Estimated by a model fitted to DFT

Within ML-estimated r²SCAN+rVV10, Pm-3m FeRh(110) on P6/mmm La10Si8O3(10-10) is found to have a work of separation W_sep of 2.5 J/m².

Within ML-estimated r²SCAN+rVV10, an I4/mcm CuAl2(101)/I4/mcm Co2B(101) stack is found to have a work of separation W_sep of 3.81 J/m².

Within ML-estimated r²SCAN+rVV10, a P4/mmm CoPt(001)/Fm-3m HfC(100) stack is found to have a work of separation W_sep of 3.22 J/m².

Within ML-estimated r²SCAN+rVV10, a Pm-3n Mo3Si(100)/Fm-3m NbC(100) stack is found to have a work of separation W_sep of 2.78 J/m².